These notes report only estimates from a machine-learned model of what the named methods would give, not calculations or measurements. Some random noise has been added.

ML-HSE06 | the 1NN complex of a single Mg atom replacing Ge with an interstitial S atom in germanium | pair dissociation energy (energy needed to split the neutral pair into isolated neutral defects) | 1.51 eV
Checked the ML-r2SCAN+rVV10 relaxed work of separation (impurity left on the energetically preferred surface) for RuAl(110) on Al2O3(100) (β-gallia structure) with 1.0e15 atoms/cm² of Si trapped beneath the film (remark: this method failed a lab check: a work of adhesion's change between two substrates) and got about 0.3 J/m2.
Entry for a complex of one Mn atom in an interstitial position and Cd substituting for Sr at nearest-neighbour separation in tetragonal SrTiO3 (remark: all defects neutral): ML-HSE06 pairwise binding energy = 1.62 eV.
Density functional theory with ML-r2SCAN+rVV10 puts the work of separation (relaxed, with the impurity staying on whichever surface gives the lower energy) for Ag(111) deposited over Zr at a coverage of 0.92 ML on SrO-ended cubic perovskite-type SrTiO3(001) (remark: this method failed a lab check: a work of adhesion's change between two substrates) at about 2.2 J/m2.
For the Sc_i defect at the interface of Pt2Ge on Si(001) (remark: an idealized interface), ML-r2SCAN gives the interface segregation energy as about -3.33 eV.
The ML-r2SCAN data give the segregation energy per atom (most stable interface position minus a position inside the semiconductor) for one Mg atom in place of a host Si atom at the interface between LaSi2 and SiGe(001) (remark: an idealized interface) as about -1.74 eV.
If you need the pair binding energy (neutral charge states, negative if unbound) for the nearest-neighbour pair of one F atom in place of a host O atom and the Zr-on-Hf substitution in monoclinic HfO2, ML-HSE06 gives about 0.7 eV.
If ML-r2SCAN is used for Sn substituting for Si at the boundary between Si(001) and a film of amorphous Al2Ti2O7 (remark: an idealized interface; a learned potential made the glass), the resulting dopant segregation energy (best interface site relative to the semiconductor interior, negative if the interface is preferred) is 0.1 eV.
[ML-r2SCAN] The interfacial dopant segregation energy for one F atom in an interstitial position at the SiGe(001) face beneath a layer of YRh2 (relaxed from COD 1537870) (remark: an idealized interface) is -1.9 eV.
For Sb at a site normally held by Si sitting between the Pd2B film and the Si(001) surface (remark: an idealized interface), the ML-r2SCAN segregation energy (negative when the best interface site is more stable than a site inside the semiconductor) is -0.9 eV.
Entry for the TiAl(101)/Hf-ended orthorhombic perovskite-type SrHfO3(101) stack with Mn at a dose of 6.8e14 cm^-2 between the layers (remark: this method failed a lab check: a work of adhesion's change between two substrates): ML-r2SCAN+rVV10 relaxed work of separation (impurity left on the energetically preferred surface) = 2.3 J/m².
Modelling Ga on Si(001) with a single Ge atom replacing Si at the interface (remark: an idealized interface) with ML-r2SCAN, one finds that the solute segregation energy (energy with the dopant at its preferred interface site less that with it in the semiconductor) is 0.0 eV.
Note that the ML-HSE06 neutral-pair binding energy for SiGe, ordered as zinc blende (the real alloy is random) with Cd occupying one Si site sitting right next to the Mn-on-Si substitution is 0.7 eV.
Result for the Mo3Si/Si(111) heterointerface hosting a single Ni interstitial (remark: an idealized interface), ML-r2SCAN level, segregation energy per atom (most stable interface position minus a position inside the semiconductor): about -1.1 eV.
For reference, the ML-HSE06 binding energy for the Te-on-O substitution and one Nb atom in an interstitial position side by side in bixbyite Sc2O3 (remark: all defects neutral) is 0.1 eV.
Modelling the first-neighbour pair formed by one Pd atom in an interstitial position and a single S interstitial in SiGe with ML-HSE06, one finds that the defect binding energy (pair and separate parts all uncharged, positive means bound) is 0.74 eV.
